# ML estimates for possibly hypothetical materials (not calculations)

crystal	functional	remark	result
In0.3125Al0.6875P/Zn0.75Mg0.25Se on GaAs0.25P0.75(110)	ML-HSE06+SOC	this method failed a lab check	hole barrier from In0.3125Al0.6875P into Zn0.75Mg0.25Se 0.29 eV
Zn0.375Cd0.625S0.6875Te0.3125/MgSe0.875Te0.125 heterojunction on a (001) Zn0.625Cd0.375Se substrate	ML-HSE06+SOC	this method failed a lab check	hole barrier from Zn0.375Cd0.625S0.6875Te0.3125 into MgSe0.875Te0.125 0.71 eV
In0.3125Ga0.6875As0.75Sb0.25/Al0.1875Ga0.8125As0.875P0.125 on GaAs0.25Sb0.75(110)	ML-HSE06+SOC	this method failed a lab check	hole barrier from In0.3125Ga0.6875As0.75Sb0.25 into Al0.1875Ga0.8125As0.875P0.125 0.20 eV
MgS0.0625Te0.9375/Cd0.5Mg0.5Te on CdTe(110)	ML-HSE06+SOC	this method failed a lab check	hole barrier from MgS0.0625Te0.9375 into Cd0.5Mg0.5Te -0.33 eV
Zn0.0625Mg0.9375S/GaAs on GaAs(001)	ML-HSE06+SOC	this method failed a lab check	hole barrier from Zn0.0625Mg0.9375S into GaAs -2.35 eV
In0.75Ga0.25As0.875Sb0.125/Al0.75Ga0.25Sb heterojunction on a (001) GaSb substrate	ML-HSE06+SOC	this method failed a lab check	hole barrier from In0.75Ga0.25As0.875Sb0.125 into Al0.75Ga0.25Sb -0.12 eV
Al0.4375Ga0.5625Sb/GaAs0.8125Sb0.1875 heterojunction on a (001) InAs substrate	ML-HSE06+SOC	this method failed a lab check	hole barrier from Al0.4375Ga0.5625Sb into GaAs0.8125Sb0.1875 -0.01 eV
In0.375Ga0.625As0.8125Sb0.1875/In0.3125Al0.6875As0.75Sb0.25 on InP(001)	ML-HSE06+SOC	this method failed a lab check	hole barrier from In0.375Ga0.625As0.8125Sb0.1875 into In0.3125Al0.6875As0.75Sb0.25 0.25 eV
CdS0.25Te0.75/Hg0.5625Mg0.4375Te heterojunction on a (001) CdTe substrate	ML-HSE06+SOC	this method failed a lab check	hole barrier from CdS0.25Te0.75 into Hg0.5625Mg0.4375Te -0.07 eV
GaAs/Zn0.375Mg0.625S heterojunction on a (001) GaAs0.0625P0.9375 substrate	ML-HSE06+SOC	this method failed a lab check	hole barrier from GaAs into Zn0.375Mg0.625S 2.31 eV
GaAs/In0.125Al0.875As0.1875Sb0.8125 on InAs(110)	ML-HSE06+SOC	this method failed a lab check	hole barrier from GaAs into In0.125Al0.875As0.1875Sb0.8125 0.09 eV
In0.1875Al0.125Ga0.6875As0.5P0.5/Zn0.875Cd0.125Se heterojunction on a (001) AlSb substrate	ML-HSE06+SOC	this method failed a lab check	hole barrier from In0.1875Al0.125Ga0.6875As0.5P0.5 into Zn0.875Cd0.125Se 0.62 eV
In0.3125Ga0.6875P/In0.0625Al0.4375Ga0.5As0.375P0.625 heterojunction on a (001) AlP0.5625Sb0.4375 substrate	ML-HSE06+SOC	this method failed a lab check	hole barrier from In0.3125Ga0.6875P into In0.0625Al0.4375Ga0.5As0.375P0.625 0.04 eV
AlAs/ZnS0.25Te0.75 heterojunction on a (001) InP substrate	ML-HSE06+SOC	this method failed a lab check	hole barrier from AlAs into ZnS0.25Te0.75 -0.19 eV
AlAs/CdSe0.8125Te0.1875 on InAs0.6875P0.3125(110)	ML-HSE06+SOC	this method failed a lab check	hole barrier from AlAs into CdSe0.8125Te0.1875 0.27 eV
Si0.34375Ge0.5625Sn0.09375/Si0.375Ge0.625 heterojunction on a (001) Si0.75Ge0.25 substrate	ML-HSE06+SOC	this method failed a lab check	hole barrier from Si0.34375Ge0.5625Sn0.09375 into Si0.375Ge0.625 0.27 eV
In0.3125Ga0.6875As/In0.1875Al0.8125P0.25Sb0.75 heterojunction on a (001) GaSb substrate	ML-HSE06+SOC	this method failed a lab check	hole barrier from In0.3125Ga0.6875As into In0.1875Al0.8125P0.25Sb0.75 0.12 eV
In0.0625Ga0.9375Sb/GaSb heterojunction on a (110) InP substrate	ML-HSE06+SOC	this method failed a lab check	hole barrier from In0.0625Ga0.9375Sb into GaSb 0.04 eV
AlAs0.1875P0.625Sb0.1875/Al0.0625Ga0.9375As0.5625Sb0.4375 heterojunction on a (001) In0.25Ga0.75P substrate	ML-HSE06+SOC	this method failed a lab check	hole barrier from AlAs0.1875P0.625Sb0.1875 into Al0.0625Ga0.9375As0.5625Sb0.4375 -1.02 eV
Al0.125Ga0.875As0.25P0.75/Zn0.625Cd0.375S0.8125Se0.1875 heterojunction on a (001) GaAs substrate	ML-HSE06+SOC	this method failed a lab check	hole barrier from Al0.125Ga0.875As0.25P0.75 into Zn0.625Cd0.375S0.8125Se0.1875 1.03 eV
In0.625Ga0.375As/In0.5Al0.5As0.875Sb0.125 on GaAs(001)	ML-HSE06+SOC	this method failed a lab check	hole barrier from In0.625Ga0.375As into In0.5Al0.5As0.875Sb0.125 0.08 eV
In0.4375Ga0.5625P/AlAs0.8125Sb0.1875 on In0.625Al0.375P(001)	ML-HSE06+SOC	this method failed a lab check	hole barrier from In0.4375Ga0.5625P into AlAs0.8125Sb0.1875 -0.17 eV
Zn0.4375Cd0.5625Se/GaAs on GaAs(001)	ML-HSE06+SOC	this method failed a lab check	hole barrier from Zn0.4375Cd0.5625Se into GaAs -0.71 eV
In0.4375Ga0.5625P0.3125Sb0.6875/In0.25Al0.75As heterojunction on a (001) InAs substrate	ML-HSE06+SOC	this method failed a lab check	hole barrier from In0.4375Ga0.5625P0.3125Sb0.6875 into In0.25Al0.75As 0.58 eV
InAs0.125P0.875/In0.3125Ga0.6875As0.25Sb0.75 on GaSb(110)	ML-HSE06+SOC	this method failed a lab check	hole barrier from InAs0.125P0.875 into In0.3125Ga0.6875As0.25Sb0.75 -0.75 eV
GaAs0.4375Sb0.5625/Hg0.1875Cd0.8125Se heterojunction on a (001) In0.5625Al0.4375As substrate	ML-HSE06+SOC	this method failed a lab check	hole barrier from GaAs0.4375Sb0.5625 into Hg0.1875Cd0.8125Se 0.97 eV
GaAs0.375P0.5Sb0.125/AlAs0.6875P0.3125 heterojunction on a (001) AlP substrate	ML-HSE06+SOC	this method failed a lab check	hole barrier from GaAs0.375P0.5Sb0.125 into AlAs0.6875P0.3125 0.77 eV
Al0.9375Ga0.0625As0.875P0.125/Al0.5625Ga0.4375As heterojunction on a (001) GaAs substrate	ML-HSE06+SOC	this method failed a lab check	hole barrier from Al0.9375Ga0.0625As0.875P0.125 into Al0.5625Ga0.4375As -0.28 eV
InAs0.625P0.375/InAs0.8125P0.1875 heterojunction on a (001) In0.75Al0.25As substrate	ML-HSE06+SOC	this method failed a lab check	hole barrier from InAs0.625P0.375 into InAs0.8125P0.1875 -0.09 eV
ZnO/Mg0.0625Zn0.9375O on Al0.1875Ga0.8125N(0001)	ML-HSE06+SOC	this method failed a lab check	hole barrier from ZnO into Mg0.0625Zn0.9375O 0.05 eV
In0.875Ga0.125As0.125P0.875/Hg0.25Cd0.75S on ZnTe(001)	ML-HSE06+SOC	this method failed a lab check	hole barrier from In0.875Ga0.125As0.125P0.875 into Hg0.25Cd0.75S 0.70 eV
InAs0.5P0.5/In0.875Ga0.125As0.6875P0.3125 on InAs(110)	ML-HSE06+SOC	this method failed a lab check	hole barrier from InAs0.5P0.5 into In0.875Ga0.125As0.6875P0.3125 -0.10 eV